Estimated by a model fitted to DFT

| compound | symmetry | case | theory | remark | result |
|---|---|---|---|---|---|
| HfO2 | Pca21 | nearest-neighbor pair of interstitial manganese and substitutional nitrogen on the oxygen sublattice | ML-HSE06 | - | binding energy (positive if they attract) (between neutral defects) 2.55 eV |
| InGaAs2 | P-4m2 | Hf atom at an interstitial site in charge state +2, ordered zinc-blende | ML-estimated HSE06 | - | migration barrier 1.23 eV |
| wurtzite AlN | - | complex of gallium in place of one aluminum atom and interstitial beryllium | surrogate HSE06 | shallow levels aren't counted | +2/0 transition level relative to the CBM (downward) 1.81 eV |
| CoSi2 | Fm-3m | Ni migration by the vacancy mechanism, fluorite-type, on Si's site, paired with a vacancy of Si | ML-r2SCAN | - | activation energy for migration 1.74 eV |
| zinc-blende SiGe | - | Cu at an interstitial site as a nearest neighbour of the Sn_Ge substitutional defect, an ordered alloy | estimated HSE06 | - | binding energy associated with Sn_Ge(0) + Cu_i(-1) → Sn_Ge–Cu_i(-1) 0.12 eV |
| germanium | - | Al_Ge-Mn_i pair | surrogate HSE06 | shallow levels aren't counted | transition level for +1/0 relative to the VBM 0.53 eV |
| Hf0.5Zr0.5O2 in hafnia's polar orthorhombic form, with Hf and Zr in alternate (001) planes | - | Re at a Zr site next to a N_i interstitial | ML-estimated HSE06 | - | binding energy (positive if they attract) (Fermi level at mid-gap) 1.09 eV |
| GeO2 | - | B atom at an interstitial site in the +3 charge state, rutile | ML-estimated HSE06 | - | diffusion barrier 1.05 eV |
| cubic Sc2O3 | - | C on O's site next to Li on Sc's site | ML-estimated HSE06 | shallow levels aren't counted | ε(+2/0) above the valence band maximum 3.53 eV |
| 4H-SiC | - | Fe_C substitution paired with S replacing a C atom | surrogate HSE06 | - | energy released by the reaction Fe_C(-1) + S_C(+2) → Fe_C–S_C(+1) 1.03 eV |
| hexagonal La2O3 | - | single O interstitial and the Co_i defect side by side | ML-predicted HSE06 | shallow levels aren't counted | transition level below conduction band (+1/0) 3.43 eV |
| silicon | - | Na interstitial immediately neighbouring Te substituting for Si | ML-HSE06 | - | charge-conserving binding energy for Te_Si(0) + Na_i(+1) → Te_Si–Na_i(+1) 0.41 eV |
| zircon-type ZrSiO4 | - | 1NN complex of the Sr_Si substitutional defect with Mg at a site normally held by Zr | ML-predicted HSE06 | - | fixed-charge binding energy (q = +2) 1.94 eV |
| TiN | - | Nb on the N site paired with a N vacancy, rock-salt | surrogate r2SCAN | - | migration barrier 3.79 eV |
| ceria (CeO2) | Fm-3m | one Ga atom in place of a host Ce atom with a single C interstitial as its nearest neighbour | ML-HSE06 | - | binding energy of the +1 complex 2.15 eV |
| indium gallium zinc oxide | P2/m | vanadium at an interstitial site complexed with substitutional Si on the Zn site, chemically ordered alloy | surrogate HSE06 | - | binding energy (positive if they attract) (Si_Zn(+2) + vanadium_i(+2) → Si_Zn–vanadium_i(+4)) -1.13 eV |
| SnO2 | P42/mnm | Te hopping via vacancies, rutile, on O's site, paired with a vacancy of O, charge 0 | ML-r2SCAN | - | activation energy for migration 3.36 eV |
| rutile TiO2 | - | Mo_Ti substitution next to a Co atom at an interstitial site | estimated HSE06 | shallow levels aren't counted | +5/+4 thermodynamic level (from VBM) 0.95 eV |
| tetragonal SrTiO3 | I4/mcm | Al on Ti's site next to Zn on Sr's site | ML-HSE06 | - | pair binding energy for a Fermi level at the conduction band's bottom -0.06 eV |
| β-Si3N4 | - | nearest-neighbor pair of a Na_i interstitial and Ge on the Si site | ML-predicted HSE06 | - | charge-conserving binding energy for Ge_Si(-2) + Na_i(+1) → Ge_Si–Na_i(-1) 2.02 eV |
| C | - | vacancy-mediated Ag_C (V_C partner) with charge +1, diamond-cubic | surrogate HSE06 | - | migration barrier 7.97 eV |
| baddeleyite (ZrO2) | - | Ca_Zr-Zr_O pair | surrogate HSE06 | - | binding energy of the -3 complex 0.09 eV |
| zinc(II) oxide (ZnO) | - | pair made of a vanadium interstitial and a Ti-on-Zn substitution | estimated HSE06 | - | binding energy (positive if they attract) (Ti_Zn(+2) + vanadium_i(+1) → Ti_Zn–vanadium_i(+3)) -0.97 eV |
| wurtzite GaN | - | interstitial Cl next to interstitial O | surrogate HSE06 | shallow levels aren't counted | position of the +1/-1 level above the VBM 2.12 eV |
| GaP | - | Ni interstitial, q = +1, zinc-blende | surrogate HSE06 | - | rate-limiting migration barrier 0.41 eV |
| monoclinic Ga2O3 | - | Hf_Ga-Hf_Ga pair | ML-estimated HSE06 | - | energy released by the reaction Hf_Ga(+1) + Hf_Ga(+1) → Hf_Ga–Hf_Ga(+2) -0.32 eV |
| sphalerite (ZnS) | - | Ag_Zn-Be_Zn pair | ML-predicted HSE06 | - | binding energy evaluated at the valence band's top 0.27 eV |
| BN | P63/mmc | Cr on interstitial sites in the +2 charge state, hexagonal | estimated r2SCAN | - | long-range migration barrier 0.43 eV |
| Si2N2O | Cmc21 | Sn_Si-Zn_Si pair | ML-estimated HSE06 | - | energy lowering upon pairing, Sn_Si(0) + Zn_Si(-1) → Sn_Si–Zn_Si(-1) 0.2 eV |
| 2H-WS2 | - | Se at a site normally held by S directly beside one P atom in place of a host W atom | ML-predicted HSE06 | shallow levels aren't counted | transition level above valence band (0/-1) 0.16 eV |
| α-Al2O3 | - | nearest-neighbor pair of interstitial copper and iron substituting for aluminum | ML-HSE06 | - | energy released by the reaction Fe_Al(-1) + Cu_i(+1) → Fe_Al–Cu_i(0) 1.12 eV |
| GaSb | - | Si_Ga–V_Ga complex in the -2 charge state, zinc-blende | surrogate r2SCAN | - | migration enthalpy 1.83 eV |